Estimates, from a fitted model

# ML-estimated rigidity [GPa]; ML-estimated total thermal conductivity [W/(cm K)]; ML-estimated elastic modulus E [GPa]; ML-estimated Debye θ [kelvin]
AlMoSi = 123, 0.135, 300, 591
Cd0.53Co3.47 = 62, 0.59, 170, 371
YB1.218Se4.872 = 17.8, 0.0179, 45, 218
FeRh13 = 139, 0.67, 350, 457
FeScSi = 72, 0.069, 190, 472
Bi2Hg3Si3Te12 = 13.4, 0.00471, 34, 145
ReWS4 = 37.6, 0.239, 90, 246
TaSi0.1934C0.7736 = 155, 0.211, 380, 455
Cs3Sn20 = 13.5, 0.065, 36, 158
SiV = 113, 0.224, 290, 651
K9Mg3P7Sm2 = 14.4, 0.0117, 37, 263
AlCo4La = 41.7, 0.135, 110, 312
C4RhSnTi6 = 108, 0.164, 270, 562
Hf0.98Dy0.02As = 68, 0.070, 170, 303
Co2La2O7Rb2 (P21/c, #14) = 34.0, 0.0206, 90, 309
SmW2 = 56, 0.172, 150, 239
Cr2NbS8Ta = 34.9, 0.0382, 80, 299
LiDyS2 = 31.8, 0.0265, 78, 312
Ga2Ge3H13Mg (P21/c, #14) = 10.5, 0.0201, 26, 286
Ba0.92Ni4Sb7.32Sn4.68 = 43.4, 0.144, 110, 264
Zr0.4Nb1.6O5 = 68, 0.0199, 180, 486
As8Mg9Te3 = 23.8, 0.0204, 60, 271
Li4N3Nb = 52, 0.056, 130, 586
Ta5InB2 = 124, 0.272, 310, 351